Machine-learning estimates, not calculations

We ran surrogate r2SCAN+rVV10 on P-4m2 AlGaAs2(001) [zincblende (100)] on I-4 Cu2ZnSnS4(100) and found that its work of separation is 1.04 J/m².

When Cmcm BaPd(010) on I222 Ag2BaSnS4(001) is calculated with surrogate r2SCAN+rVV10 (remark: this method failed a lab check: work of separation), the work of separation is 1.43 J/m².

When I4/mmm NbPd3(112) on P-6m2 ZrTe(10-11) is calculated with surrogate r2SCAN+rVV10, the work of separation is 2.83 J/m².

We ran surrogate r2SCAN+rVV10 on the Ni2B(112)/Zr(0001) interface (remark: this method has passed no lab check, and failed one on pairs that react) and found that its work of separation is 4.84 J/m².